Surrogate-model predictions for real and hypothetical materials:

At the ML-DFT-r2SCAN level, Al3 Cl16 Pd2 Tb1 in P-1 shows an ε<sub>s</sub> of 4.99.
At the ML-r2SCAN+U and HSE06 level, Cr2GeO4 in Fddd shows an ε<sub>s</sub> of 9.7.
At the ML-r2SCAN+U and HSE06 level, monoclinic vanadyl selenite in P2<sub>1</sub>/c shows an ε<sub>s</sub> of 8.6.
At the ML-DFT-r2SCAN level, LaZnO2 in P21/c shows an ε<sub>s</sub> of 21.8.
According to ML-DFT-r2SCAN, monoclinic lanthanum tantalate in C2/c has an ε<sub>s</sub> of 22.5.
At the ML-DFT-r2SCAN level, Ca3GeO in Pnma shows an ε<sub>s</sub> of 28.6.
At the ML-r2SCAN and HSE06 level, rhombohedral W<sub>6</sub>BeO<sub>12</sub> in R-3m shows an ε<sub>s</sub> of 11.1.
According to ML-DFT-r2SCAN, monoclinic rubidium metaphosphate in P2<sub>1</sub>/c has an ε<sub>s</sub> of 5.63.